compound  space group  system  theory  remark  result
ScTiCo2  P63/mmc  (10-12) surface  ML-r²SCAN  -  E_vac − EF 3.67 eV
ZnFeAl2V2O8  Imm2  (110) surface  ML-RPBE  -  DFT (RPBE) adsorption energy for C* 3.55 eV
SrPb₄Se₅  I4/mmm  -  ML-HSE06  -  predicted E_gap 1.15 eV
Ho₃Cu₆Ga₅  Immm  -  ML-r²SCAN  -  electrical resistivity at 300 K 36.0 uOhm cm
amorphous Si-Y-Al-Ti-O-N (cation ratio Si:Y:Al:Ti = 42:37:16:5, N/(N+O) = 0.3)  -  -  ML-r²SCAN  a learned potential made the glass  predicted Eg including tail states 2.77 eV
orthorhombic Y₃Ge₅(010) deposited on cubic BAs(110)  -  -  ML-r2SCAN+rVV10  this method failed a lab check  work of interfacial separation 1.44 J/m2
(N₂H₅)(H₂PO₄)  P2₁2₁2₁  (011) surface plane  ML-r²SCAN  -  E_surf 0.31 J/m2
Sr₂CrBiO₆  P2₁/c  -  ML-r2SCAN+U  -  effective mass of a hole (m*h) 2.40 m_0
Cd₃Tc₂(001) surface  I4/mmm  -  ML-r²SCAN  -  E_vac − EF 3.67 eV
rhombohedral NaTlO₂(101̄4) deposited on trigonal Tm₂O₂S(0001)  -  -  ML-r2SCAN+rVV10  this method failed a lab check  work of interfacial separation 1.07 J/m2
hexagonal YGa₂(0001) deposited on cubic Cs₂TeBr₆(111)  -  -  ML-r2SCAN+rVV10  this method failed a lab check  work of interfacial separation 1.72 J/m2
La₆AsS₅  C2/m  -  ML-r2SCAN+rVV10  -  plasma energy 4.55 eV
V in Ta at 550 K  -  -  ML-r²SCAN  -  Gibbs free energy of grain boundary segregation -0.36 eV
single-layer SnS₂/Mo(110)  -  -  ML-r2SCAN+rVV10  -  work of adhesion W_adh for rigid separation 7.72 J/m2
amorphous Ge–Si–S (8 at.% Ge, 38 at.% Si and 54 at.% S)  -  -  ML-HSE06  a learned potential made the glass  predicted energy gap excluding band tails 2.86 eV
SmAgO₂  R3̄m  Sm vacancy diffusion, ion charge: 2, path: the easiest  ML-HSE06 on a learned potential's paths  -  E_mig 2.05 eV
SrLaTa6Ti8Sn6  P4/mmm  -  ML-r²SCAN  -  shear modulus μ 44.4 GPa
AlMoO₄·H₂O  P1̄  Hᵢ center  ML-r2SCAN with HSE06 band edges  further charges may be stable  ε(0/+) − Ev 2.34 eV
Mg(0001) on TiO2(100) (rutile structure)  -  -  ML-r2SCAN+rVV10  this method failed a lab check  work of separation (WoS) 1.27 J/m2
Ta5CO4  P-6m2  -  ML-r²SCAN  -  shear modulus μ 167 GPa
LaScGaRu₃  P4mm  -  ML-r²SCAN  -  unscreened plasma frequency ωp from the r²SCAN functional 4.28 eV
amorphous Ga–Si–Te (30 at.% Ga, 8 at.% Si and 62 at.% Te)  -  -  ML-r2SCAN+rVV10  a learned potential made the glass  E 26.0 GPa
In₆Te₃P₂Se₃(001) surface  P2/c  from the bulk band edges  ML-r²SCAN  -  ionisation energy 5.66 eV
fcc zinc  -  dilute P dopant  ML-r²SCAN  -  solution energy E_sol (elemental solute reference) 0.83 eV
WIr₂  P2₁/m  -  ML-r²SCAN  -  bulk modulus K 364 GPa
amorphous Ti–Al–W (69 at.% Ti, 18 at.% Al and 13 at.% W)  -  -  ML-r²SCAN  a learned potential made the glass  energy of formation from the elements -0.01 eV atom⁻¹
P63/mmc Ru(10-10) on P63/mmc MnTe(0001)  -  -  ML-r2SCAN+rVV10 with HSE06 band edges  this method failed a lab check  Schottky barrier to the conduction band 1.09 eV
interface between Sr(111) and Y₂Si₂O₇(111) (thortveitite type)  -  -  ML-r2SCAN+rVV10 with HSE06 band edges  -  Schottky barrier to the conduction band 1.21 eV
CdMgGe2As4  I-4  (100) surface, from the bulk band edges  ML-r²SCAN  -  ionisation energy 5.08 eV
amorphous Si–Sb–Se (12 at.% Si, 28 at.% Sb and 60 at.% Se)  -  -  ML-r2SCAN+D3  a learned potential made the glass  predicted energy gap excluding band tails 1.75 eV
bilayer ZrTiS₄  -  -  ML-r2SCAN+rVV10  this method failed a lab check  interlayer separation energy 0.296 J/m2
Ca2Cu9Au  Imm2  (010) surface  ML-r²SCAN  -  E_vac − EF 3.80 eV